Estimates, from a fitted model

# ML-estimated volume per atom [Å³]; ML-estimated bulk modulus [GPa]
VAs2O7 12.8, 48.7
PO₂ 13.5, 25.5
Sr₃KRu₂O₉ 14.2, 87
Ba₄KFe₂B₈Br₃O₁₈ 14.5, 58
Ba₀.₄₃Ca₀.₅₇WO₄ (I4₁/a) 14.6, 68
Ta2Tl4O11 13.0, 159
La₃CdGaS₇ 24, 60
SrZnSn (P6₃mc) 27, 43.5
Li₂P₂Si 17.3, 51
NOI₂ 29, 10.0
As₈Ru₁₁ (C2/c) 14.8, 197
cesium hexafluoronickelate(IV) (Cs₂NiF₆) 19.6, 15.6
Na₂In₂As₃ 25, 33.6
BiPSe₄ 27, 28.6
SrV₂Cu₃(HO₅)₂ (C2/m) 11.3, 82
La₂In₂Br (P6₃/mmc) 30, 53